formula & symmetry & theory & result \\
\hline
Te$_{2}$F & P1 & ML-r²SCAN+rVV10 & isochoric specific heat at 298 K 0.261 J/(g K) \\
Pt(111)/Cu$_{3}$Ge(001) junction & - & ML-r²SCAN+rVV10 & contact potential 1.14 eV \\